ML-r2SCAN+rVV10 shifted to the HSE06 gap predicts that CH3CoLi3O7P2 (P21/m) has a long-wavelength Δn of 0.030.

ML-DFT-r2SCAN gives B48C8In3Sn (Cmc21) a zero-point vibrational energy (ZPVE) of 126 meV/atom.